Machine-learning estimates for materials that may not exist (not simulated directly)

[ML-r2SCAN] orthorhombic BaNiGa4 (Pmma, no. 51): formation enthalpy = -0.41 eV atom⁻¹